Estimates, from a fitted model

Columns: ML-estimated unit-cell parameter a [Å]; ML-estimated coefficient of thermal conductivity [W m⁻¹ K⁻¹]
Y0.99Tb0.01 (#194), 3.683, 13.3
YInAs (#189), 4.968, 11.3
Ba3Ho2TeO5 (#123), 4.378, 1.75
Ce(MnSn)2 (#139), 4.380, 3.87
ScCu0.9Co0.1Sr0.01O2 (R-3m), 3.601, 4.63
AsScO3Sr2V (#129), 3.960, 2.91
Co1.41Ni0.59Zn11 (#217), 10.13, 33.0
K4SnSe4 (#218), 10.34, 0.79